Estimates, from a fitted model

Columns: ML-estimated direct bandgap [electronvolts]; ML-estimated thermal conductivity [W m⁻¹ K⁻¹]; ML-estimated band gap [eV]; ML-estimated Debye θ [K]
VSi6Os3 0.75 7.2 0.52 488
Sr0.75Zn0.25Fe2O4 2.65 3.59 2.1 414
Ba3In6Te10S2 1.75 0.67 1.7 159
ordered PrSb0.5As1.5 0.86 3.78 0.51 248
BeHoCuSe3 2.09 1.34 1.9 246
Cu0.96Fe0.04SO4 (space group P2/c) 2.39 3.18 2.6 393
NaGeAs 1.08 2.78 0.9 282
Cs3LuCl6 7.10 0.73 7.1 147
(CH3NiH3)3Sb2I9 2.21 1.44 1.5 155
GeAuSBr3 2.47 0.59 2.4 115
BiLiCl 1.53 3.84 1.0 160
Mg2ZnF6 9.77 7.9 9.9 527
Ga4SiC4 (space group P63mc) 2.67 10.1 2.1 587
Li2PdC2 1.95 7.3 1.9 347
Pt0.9603Pd0.0097S2 1.35 74 0.8 249
TlCoO3 1.16 5.2 1.0 332